Q: What does ML-r2SCAN+rVV10 give for nickel monoaluminide (110) deposited on lithium hydride (100) (remark: this method failed a lab check)?
A: The work of separation per unit area is 0.8 J/m².

Q: What does ML-r2SCAN+rVV10 give for aluminum arsenide (110) deposited on rhombohedral gold(III) oxide (01-12), fit 2 (remark: this method failed a lab check)?
A: The work of separation per unit area is 3.2 J/m².